Rough figures, taken from calculations and perturbed at random

| Compound | Space group | System | Functional | Remark | Result |
|---|---|---|---|---|---|
| α-aluminium oxide | - | defect pair of substitutional hafnium on the aluminum site and substitutional hafnium on the aluminum site | approximate DFT-HSE06 | - | E_b ((Hf(Al)–Hf(Al))× from Hf(Al)× + Hf(Al)×, energy cost of separating the pair) 1.99 eV |
| rock-salt magnesia | - | defect pair of hydrogen in an interstitial position and a vacancy on the magnesium sublattice | approximate DFT-HSE06 | - | (-/3-) transition level above the valence band 6.15 eV |
| zinc-blende gallium(III) phosphide | F-43m | defect pair of a vacancy on the gallium sublattice and substitutional zinc on the gallium site | approximate DFT-HSE06 | Zn_Ga–v_Ga can rearrange into a lower defect | (3-/4-) transition level above the valence band 2.02 eV |
| hexagonal lanthanum(III) oxide | P-3m1 | defect pair of substitutional silicon on the lanthanum site and substitutional aluminum on the lanthanum site | approximate DFT-HSE06 | - | (+/-) transition level above the valence band 4.25 eV |
| tetragonal HfSiO₄ (hafnium orthosilicate) | I4₁/amd | defect pair of a vacancy on the oxygen sublattice and substitutional nitrogen on the oxygen site | approximate DFT-HSE06 | - | (-/3-) transition level above the valence band 6.61 eV |
| 4H-carborundum | - | defect pair of a vacancy on the carbon sublattice and a silicon-on-carbon antisite defect | approximate DFT-HSE06 | Si_C–v_C can rearrange into a lower defect | E_b ((Si(C)–V(C))′ from Si(C)× + V(C)′, energy cost of separating the pair) 1.56 eV |
| monoclinic HfZrO₄ (hafnium zirconate) | Pc | defect pair of substitutional scandium on the hafnium site and substitutional gallium on the hafnium site, compositionally ordered alloy | approximate DFT-HSE06 | Ga_Hf–Sc_Hf(-4) can rearrange into a lower defect; some electrons of Ga_Hf–Sc_Hf(-4) may be the host's own; the host may rearrange around Ga_Hf–Sc_Hf(-4) | (2-/4-) transition level above the valence band 5.53 eV |
| c-elemental silicon | - | defect pair of manganese in an interstitial position and a gallium substitutional | approximate DFT-HSE06 | - | E_b ((Ga(Si)–Mnᵢ)× from Ga(Si)′ + Mnᵢ•, energy cost of separating the pair) 0.72 eV |